ML-DFT-r2SCAN predicts that nitrogen dioxide (NO2) [P21] has a 13 component of the elastic stiffness tensor in Voigt notation of 6 GPa.
ML-DFT-r2SCAN predicts that Ca5CoFe4 [P4/mmm] has a 13 component of the elastic stiffness tensor in Voigt notation of 22 GPa.
ML-DFT-r2SCAN gives Tl2SnF6 [P21/c] a 13 component of the elastic stiffness tensor in Voigt notation of 12 GPa.
ML-DFT-r2SCAN gives Hf4CTe5 [C2/m] a 13 component of the elastic stiffness tensor in Voigt notation of 24 GPa.
ML-r²SCAN+U predicts that SrZr(PPt4)2 [P-1] has a 13 component of the elastic stiffness tensor in Voigt notation of 138 GPa.
ML-DFT-r2SCAN gives LaY2Ga6 [P6/mmm] a 13 component of the elastic stiffness tensor in Voigt notation of 38 GPa.
ML-DFT-r2SCAN gives ZrTa2N [Cmmm] a 13 component of the elastic stiffness tensor in Voigt notation of 145 GPa.
ML-DFT-r2SCAN gives Ba2Pt2Ge [Immm] a 13 component of the elastic stiffness tensor in Voigt notation of 43 GPa.